At the ML-r2SCAN meta-GGA level, Nb on the Hf site in monoclinic hafnium(IV) oxide in P2₁/c (remark: further charges may be stable) shows an ε(+/0) − E_v of 3.59 eV.
At the ML-r2SCAN+rVV10 level, PdS2 in P-3m1 (temperature: 300) shows a κ_L (avg., isotopically pure, 300 K, r2SCAN-BTE) of 44 W/m-K.